Machine-learning estimates, not calculations

γ′-Cu3Al (100) grown on orthorhombic NbB (010) by surrogate r²SCAN+rVV10 -> work of separation 3.83 J/m²
hexagonal NdGa2 (10-11) grown on cubic MgPd (100) by surrogate r²SCAN+rVV10 -> work of separation 2.8 J/m²
I4/mmm TiAl3(101) on Pm-3m LuMg(100) by surrogate r²SCAN+rVV10 -> work of separation 3 J/m²
hexagonal YGa2 (10-11) grown on rhombohedral SrCN2 (01-12) by surrogate r²SCAN+rVV10 (remark: this method failed a lab check: work of separation) -> work of separation 0.83 J/m²
tetragonal FePt (100) grown on cubic Rb2O (100) by surrogate r²SCAN+rVV10 (remark: this method failed a lab check: work of separation) -> work of separation 0.65 J/m²
Pm-3n V3Si(100) on Pmmm KAuO2(001) by surrogate r²SCAN+rVV10 (remark: this method failed a lab check: work of separation) -> work of separation 0.41 J/m²
Re(0001) on In2O3(01−12) (corundum structure) by surrogate r²SCAN+rVV10 (remark: this method failed a lab check: a work of adhesion's change between two substrates) -> work of separation 2.24 J/m²
P63/mcm Y5Ge3(0001) on P-3m1 La2O2S(0001) by surrogate r²SCAN+rVV10 (remark: this method failed a lab check: work of separation) -> work of separation 1.4 J/m²
CsCl-type HoHg (110) grown on cubic HfO2 (111) by surrogate r²SCAN+rVV10 (remark: this method failed a lab check: work of separation) -> work of separation 1.53 J/m²
monoclinic HfS3 (001) grown on antifluorite Na2Te (111) by surrogate r²SCAN+rVV10 -> work of separation 0.25 J/m²
orthorhombic IrGe (001) grown on cubic AlP (100) by surrogate r²SCAN+rVV10 (remark: this method failed a lab check: work of separation) -> work of separation 2.35 J/m²
cubic LaPd3 (100) grown on cubic RhSi (100) by surrogate r²SCAN+rVV10 -> work of separation 3.26 J/m²
P63mc MoN(10-11) on Fm-3m Al(111) by surrogate r²SCAN+rVV10 -> work of separation 2.75 J/m²
hexagonal Nb4AlC3 (0001) grown on cubic MgAl2O4 (111) by surrogate r²SCAN+rVV10 (remark: this method failed a lab check: work of separation) -> work of separation 2.45 J/m²
F-43m ScNiSb(100) on P212121 As2O5(100) by surrogate r²SCAN+rVV10 -> work of separation 2.6 J/m²
hexagonal Zn (0001) grown on cubic ScNiSb (110) by surrogate r²SCAN+rVV10 (remark: this method failed a lab check: work of separation) -> work of separation 1.5 J/m²
cubic RuAl (100) grown on tetragonal Sn (110) by surrogate r²SCAN+rVV10 -> work of separation 4.02 J/m²
cubic NiMnSb (111) grown on hexagonal Zr5Al3C (0001) by surrogate r²SCAN+rVV10 -> work of separation 3.28 J/m²
Pnma Pd3B(010) on R-3m B6O(0001) by surrogate r²SCAN+rVV10 (remark: this method failed a lab check: work of separation) -> work of separation 3.2 J/m²
Pm-3m NbRh3(110) on Immm LiC(011) by surrogate r²SCAN+rVV10 (remark: this method failed a lab check: work of separation) -> work of separation 2.34 J/m²
Ta-terminated Ta2B (001)/RuAl (110) interface by surrogate r²SCAN+rVV10 (remark: this method has passed no lab check, and failed one on pairs that react) -> work of separation 4.97 J/m²
tetragonal MgH2 (110) grown on cubic ScPtSb (110) by surrogate r²SCAN+rVV10 -> work of separation 1.23 J/m²
Na(110) on LaPO4(001) (monazite structure) by surrogate r²SCAN+rVV10 (remark: this method failed a lab check: a work of adhesion's change between two substrates) -> work of separation 0.65 J/m²
fcc Pt (110) grown on L12 CuAu3 (111) by surrogate r²SCAN+rVV10 -> work of separation 3.14 J/m²